Machine-learning estimates, not calculations

formula  theory  remark  work of interfacial separation [J/m²]
Cmcm YGe3(021) on P-62m TaN(10-10)  ML-estimated r2SCAN+rVV10  -  2.65
TbHg(110) (Pm-3m)/Cs(100) (Im-3m) interface  ML-estimated r2SCAN+rVV10  -  0.65
NiB(110) (Cmcm)/Mg2V2O7(001) (P-1) interface  ML-estimated r2SCAN+rVV10  this method failed a lab check: work of separation  1.21
Sr(0001) (P6_3/mmc)/K3P(10-10) (P6_3/mmc) interface  ML-estimated r2SCAN+rVV10  this method failed a lab check: work of separation  0.33
P4/nmm PbClF(001) on P4/nmm BiOF(001)  ML-estimated r2SCAN+rVV10  -  0.34
PdHg(111) (P4/mmm)/Sr2TiO4(001) (I4/mmm) interface  ML-estimated r2SCAN+rVV10  this method failed a lab check: work of separation  1.04
ScNi2(110) (Fd-3m)/Li3Sb(110) (Fm-3m) interface  ML-estimated r2SCAN+rVV10  this method failed a lab check: work of separation  2.19
P6222 NbGe2(10-10) on P63/mmc Ta4AlC3(0001)  ML-estimated r2SCAN+rVV10  -  3.8
Pt(110) (Fm-3m)/LaInO3(110) (Pnma) interface  ML-estimated r2SCAN+rVV10  this method failed a lab check: work of separation  1.7
Sr(10-10) (P6_3/mmc)/PtCoO2(0001) (R-3m) interface  ML-estimated r2SCAN+rVV10  -  4.57
Pd7Se4(010) (P2_12_12)/Cu3Sn(100) (Pmmn) interface  ML-estimated r2SCAN+rVV10  -  2.16
NbIr3(100) (Pm-3m)/CaF2(111) (Fm-3m) interface  ML-estimated r2SCAN+rVV10  this method failed a lab check: work of separation  0.8